Approximate values: calculated results with some random noise added.

For reference, the approximate r2SCAN ε(0/2-) − Ev for Ti on the Zr site next to the O self-interstitial in monoclinic zirconium(IV) oxide (P21/c) is about 2.1 eV.
For reference, the approximate r2SCAN ε(2+/0) − Ev for Cl on O's site next to La on Zr's site in monoclinic ZrO2 (P21/c) is -0.3 eV.
As for W on the Hf site next to a Hf-site vacancy in monoclinic hafnium(IV) oxide (remark: W_Hf–v_Hf(+2) can rearrange into a lower defect; the host may rearrange around W_Hf–v_Hf(+2); a lower state of W_Hf–v_Hf(+2) may be missing; the host may rearrange around W_Hf–v_Hf(+1); W_Hf–v_Hf can rearrange into a lower defect), the ε(2+/+) − Ev with approximate r2SCAN comes out at about 0.3 eV.
At the approximate HSE06 level, the acceptor ionization energy (0/-) for B on the C site next to B on the Si site in 3C-carborundum (F-43m) is about 1.35 eV.
Modelling Be on the Ga site next to C on the O site in beta-gallium sesquioxide with approximate HSE06, one finds that the ε(+/-) − Ev is about 3.75 eV.
At the approximate HSE06 level, the ε(5+/4+) − Ev for C on the O site next to Cl on the O site in alpha-aluminum(III) oxide (remark: C_O–Cl_O(+5) may not be converged; C_O–Cl_O(+4) may not be converged; the host may rearrange around C_O–Cl_O(+4); the host may rearrange around C_O–Cl_O(+5)) is about 0.9 eV.
Within the approximate r2SCAN approximation, the ε(+/0) − Ev for Si on Hf's site next to Si on Hf's site in HfSiO4 (I41/amd) takes the value 0.8 eV.
Going by approximate PBE0, the ε(-/2-) − Ev for Ti on the Hf site next to Zr on the Hf site in ferroelectric orthorhombic hafnium(IV) oxide should be about 5.1 eV.
For the ε(+/-) − Ev for H at an interstitial site next to the O self-interstitial in cubic yttrium sesquioxide (Ia-3), the approximate r2SCAN value is about 1.06 eV.
We report the approximate PBE0 ε(4+/2+) − Ev for N on the O site in monoclinic zirconium(IV) oxide (P21/c) as 2.12 eV.
Checked the approximate PBE0 ε(+/0) − Ev for a Ca-site vacancy next to the F self-interstitial in fluorite calcium difluoride (remark: the host may rearrange around v_Ca–F_i(+1)) and got 1.12 eV.
This section concerns an O-site vacancy next to H at an interstitial site in alpha-beryllium monoxide, whose ε(-/3-) − Ev in approximate r2SCAN is 7.37 eV.
The entry for Zn on the Ga site next to a Ga-site vacancy in beta-gallium sesquioxide (remark: Zn_Ga–v_Ga(-3) may not be converged; Zn_Ga–v_Ga(-4) may not be converged; Zn_Ga–v_Ga can rearrange into a lower defect) records the approximate PBE0 ε(3-/4-) − Ev as about 2.8 eV.
System: Zr on the Sc site next to an O-site vacancy in cubic scandium sesquioxide (Ia-3); functional: approximate HSE06; ε(-/2-) − Ev: about 5.52 eV.
Question: For B on the Si site next to Ge on the Si site in alpha-quartz silicon(IV) oxide (P3221), what is the acceptor ionization energy (0/-) in approximate HSE06? Answer: 1.84 eV.
For a substitutional P impurity next to a substitutional Sb impurity in elemental silicon, the ε(2+/+) − Ev at the approximate r2SCAN level of theory is about 0.70 eV.
